Estimates from a network trained on simulations for known or invented materials (not simulated directly):

* BaHg2F6 in P-31m: ML-r²SCAN+U CBM effective mass 0.60 m₀
* Ra$_{2}$NiNpO$_{6}$ in No. 225: ML-r²SCAN+U CBM effective mass 14.3 m₀
* C$_{7}$H$_{7}$BrN$_{2}$O in No. 4: ML-r²SCAN+rVV10 CBM effective mass 5.3 m₀
* Ge$_{3}$MoF$_{9}$ in No. 9: ML-r²SCAN+U CBM effective mass 1.71 m₀
* K2SiTeO6 in R3: ML-r²SCAN+rVV10 CBM effective mass 0.62 m₀
* KBa2Cr2H11 in I4/mmm: ML-r2SCAN CBM effective mass 1.47 m₀
* LiMn11ZnGaGe2O22 in R-3: ML-r²SCAN+U CBM effective mass 2.42 m₀
* CdNi3XeO8 in P21/m: ML-r²SCAN+U CBM effective mass 2.26 m₀